Machine-learning estimates, not calculations

monoclinic HfO2, Mn_Hf-V_Hf pair by ML-HSE06 (remark: shallow levels aren't counted) → +1/0 level relative to the VBM 1 eV